Approximate values: calculated results with some random noise added.

For an Al–Y defect pair (Al_Si–Y_Zr) in zircon (ZrSiO4), the complex binding energy (isolated defects minus complex) for neutral defects at the approximate HSE level of theory is 0.13 eV.
Evaluating the VBM of AlAs0.6875Sb0.3125 relative to AlP0.5Sb0.5 for AlAs0.6875Sb0.3125/AlP0.5Sb0.5 on AlAs0.6875Sb0.3125(001) with approximate HSE06+SOC gives -0.03 eV.
If approximate HSE is used for a F–Sn defect pair (F_O–Sn_Zn) in zincite (zinc oxide), the resulting complex binding energy (isolated defects minus complex) for neutral defects is 0.67 eV.
In the case of a Cd–H defect pair (Cd_In–H_i) in zinc-blende indium phosphide (No. 216), the complex binding energy (isolated defects minus complex) for Cd_In⁻ + H_i⁺ -> (Cd_In-H_i)⁰ from approximate HSE is 0.84 eV.
